Values estimated by a neural network for materials that may not exist (not calculations).

Q: What does ML-r2SCAN+rVV10 with HSE06 band edges give for a LuRh2 (100) contact to SrZn2P2 (0001) (remark: this method failed a lab check)?
A: The Schottky barrier to the conduction band is 0.74 eV.

Q: What does ML-r2SCAN+rVV10 give for CaO (100) on a ZnSe (100) substrate (remark: this method failed a lab check)?
A: The ideal work of separation (W_sep) is 0.86 J/m2.

Task: estimate the ML-r²SCAN result for La7 N8 Y1 in P6_3mc, no. 186.
Answer: compression modulus 100 GPa

Task: estimate the ML-r2SCAN+rVV10 with HSE06 band edges result for FeGa3 (001) with a Ge (110) overlayer.
Answer: VBO (Ge − FeGa3) 0.58 eV

Task: estimate the ML-r2SCAN+U+rVV10 result for Ag1 Br4 Mn1 Na1 in I-4, no. 82.
Answer: hole effective mass mp* 3.3 m_0

Q: What does ML-r2SCAN+rVV10 give for a (0001) slab of Li4 Mg2 Se2 Si1 in P-3m1, no. 164?
A: The ionization potential is 2.91 eV.

Q: What does ML-r²SCAN give for a (-111) slab of Ba8 In1 Sr2 in P-1, no. 2?
A: The work function φ is 2.41 eV.

Task: estimate the ML-r²SCAN result for O6 Sc1 W1 Y1 in P-31c, no. 163 (remark: without LO-TO splitting).
Answer: highest phonon wavenumber at q = 0 (without LO–TO splitting) 807 cm^-1

Q: What does ML-r2SCAN with HSE06's shift give for amorphous Si22.5B9.8Mg4O63.7 (remark: a learned potential made the glass; this method failed a lab check)?
A: The estimated Tauc gap energy ET is 7.35 eV.

Q: What does ML-r²SCAN give for the Ni3Ge/ZnO (0001) interface?
A: The interface energy per unit area is 1.56 J/m2.

Task: estimate the ML-r2SCAN+rVV10 with HSE06 band edges result for SrTe (100) with a CaZn2As2 (10-11) overlayer.
Answer: VBO (CaZn2As2 − SrTe) 1.12 eV

Q: What does ML-r2SCAN+rVV10 give for Cs2 F6 Gd1 Rb1 in Fm-3m, no. 225?
A: The estimated band gap is 6.33 eV.

Task: estimate the ML model of the study of a defect (r2SCAN, against HSE06's band edges) result for the Al_{i} defect in Ba2 Ga1 Nb1 O6 in Fm-3m, no. 225 (remark: further charges may be stable).
Answer: defect formation energy E_f (EF at midgap, most favorable chemical potentials) 2.14 eV

Q: What does ML-HSE give for Li1 Sn1 Y1 Zn1 in F-43m, no. 216?
A: The estimated band gap is 0.00 eV.

Q: What does ML-r2SCAN+U give for RaMoS4 in P21/c?
A: The modulus of rigidity is 11.4 GPa.

Task: estimate the ML-r2SCAN+rVV10 result for amorphous Ge66In16Se18 (remark: a learned potential made the glass).
Answer: density 5.44 g/cm3